Approximate values from a learned model for real and hypothetical materials.

Q: What does ML-r2SCAN+D3 give for a-S$_{33}$Ge$_{32}$As$_{28}$Se$_7$ (remark: a learned potential made the glass)?
A: The estimated bandgap without tail states is 1.54 eV.

Q: What does ML-r2SCAN+rVV10 give for GST124 (GeSb$_2$Te$_4$) (space group R$\bar{3}$m, No. 166)?
A: The average linear thermal expansion coefficient at 300 K is 18.4 10⁻⁶/K.

Task: estimate the ML-r2SCAN+rVV10 with HSE06 band edges result for monolayer BiOBr on AuIn2(111) (remark: this method failed a lab check).
Answer: Schottky barrier Φ$_n$ -0.41 eV

Q: What does ML-DFT (r2SCAN) give for Y$_2$ScPt$_2$In$_3$ (space group Amm2, No. 38)?
A: The enthalpy of formation is -0.97 eV per atom.